Estimates for ideal, clean interfaces

According to ML-predicted r2SCAN+rVV10, hexagonal Zr(0001) grown on monoclinic ScAl₃N₄(010) [wurtzite (11-20)] (remark: this method failed a lab check: work of separation) has a work of separation of 2.59 J/m².
According to ML-predicted r2SCAN+rVV10, trigonal GeO₂(101̄1) grown on tetragonal Ba₄As₂O(001) has a work of separation of 1.47 J/m².